Neural-network predictions for known or invented materials:

Calculations on SrThAs2 [R-3m] with ML-r2SCAN+rVV10 yield a formation energy of -1.62 eV/atom.